Learned estimates of DFT results (not first-principles results)

Sr6Dy2Ga4O15 in C2, Li on Sr's site
functional: ML-r2SCAN with HSE06 band edges
remark: further charges may be stable; 4f levels left out
transition level above valence band (0/-1): 1.28 eV